Machine-learning estimates, not calculations

- hexagonal Y5Ge3(0001)/rhombohedral RbSmSe2(0001) interface: ML-predicted r2SCAN+rVV10 (remark: this method failed a lab check: work of separation) interface separation energy 0.79 J/m²
- Na(110) on SrVO3(110) (cubic perovskite structure): ML-predicted r2SCAN+rVV10 (remark: this method has passed no lab check, and failed one on pairs that react) work of interfacial separation per unit area 0.93 J/m²
- orthorhombic NbB(010)/hexagonal Tc(10-11) interface: ML-predicted r2SCAN+rVV10 interface separation energy 5.2 J/m²
- Fm-3m Rh(100) on P63/mcm Zr5Al3C(10-10): ML-predicted r2SCAN+rVV10 interface separation energy 5.59 J/m²
- Pnma ZrPtGe(001) on Cmc21 K2Se3(110): ML-predicted r2SCAN+rVV10 (remark: this method failed a lab check: work of separation) interface separation energy 1.33 J/m²
- cubic HoTe(100)/α-Pt2Si(100) interface: ML-predicted r2SCAN+rVV10 interface separation energy 2.02 J/m²
- cubic Li3Sb(100)/hexagonal BaAgP(10-10) interface: ML-predicted r2SCAN+rVV10 interface separation energy 0.8 J/m²
- C15 YNi2(110)/zinc-blende AlSb(110) interface: ML-predicted r2SCAN+rVV10 (remark: this method failed a lab check: work of separation) interface separation energy 2.57 J/m²
- hexagonal PtSn(10-11)/trigonal Co2AlSi2(0001) interface: ML-predicted r2SCAN+rVV10 interface separation energy 2.74 J/m²
- P42/mnm TaO2(100) on Cmcm BaZnOS(110): ML-predicted r2SCAN+rVV10 (remark: this method failed a lab check: work of separation) interface separation energy 0.81 J/m²
- orthorhombic NbB(001)/orthorhombic Mo2C(101) interface: ML-predicted r2SCAN+rVV10 interface separation energy 4.86 J/m²
- Cmmm Ta5B6(111) on Fm-3m Ag(100): ML-predicted r2SCAN+rVV10 interface separation energy 2.46 J/m²